Rough figures, taken from calculations and perturbed at random

According to approximate HSE06, a defect pair of an In substitutional on Hf and a S substitutional on O in monoclinic HfO₂ (remark: a level of In_Hf–S_O may be missing) has an E_b (energy cost of separating the pair) for In_Hf⁻ + S_O⁴⁺ → (In_Hf-S_O)³⁺ of 1.64 eV. According to approximate HSE06, a defect pair of a Mn substitutional on Ga and a Si substitutional on Ga in hexagonal GaN has an E_b (energy cost of separating the pair) for neutral defects of 2.66 eV.